# Estimates from a network trained on simulations for known or invented materials

With ML-r²SCAN+rVV10, we obtain for amorphous Si82Al18 oxynitride with 10% N (remark: a learned potential made the glass) a per-atom formation energy of -2.76 eV per atom. Calculations on K3Y3NpS8 (space group R-3m) with ML-DFT-r2SCAN yield a r2SCAN electronic dielectric constant of 4.44.